Predictions of a model fitted to DFT (not simulated directly).

Formula	Symmetry	Case	Functional	Result
orthorhombic HfO18Pt2Zr6	Ima2, No. 46	T/K = 300	ML-r2SCAN meta-GGA	kL (no isotope scattering) 3.9 W/(m K)
orthorhombic Cu3O9SeW	Pnma, No. 62	-	ML-r2SCAN meta-GGA	hole effective mass mp* 9.1 m_e
tetragonal Al2Co2Y	I4/mmm, No. 139	-	ML-r2SCAN meta-GGA	intrinsic resistivity at 300 K 18.6 uOhm cm
tetragonal AgGaZn	I-42m, No. 121	-	ML-r2SCAN meta-GGA	ΔEf 0.05 eV/atom